According to ML-r²SCAN+rVV10, La₂Lu₃H₅S₁₀ (space group No. 63) has an effective hole mass of 1.00 m_e.
At the ML-r²SCAN level, Mo₂AlGe (space group No. 63) shows a predicted bandgap energy of 0.00 eV.